# Values estimated by a neural network

[ML-DFT-r2SCAN] ZrAu2AsP (Pm): direction-averaged coefficient of linear thermal expansion (CLTE) at 300 K = 12.0 ppm/°C
[an ML model of the study of adsorption in HSE06+D4 (starting from r2SCAN's structures)] Ag2CdGeS4 (I-4), (211) facet: adsorption energy ΔE_H calculated with HSE06+D4 = 0.30 eV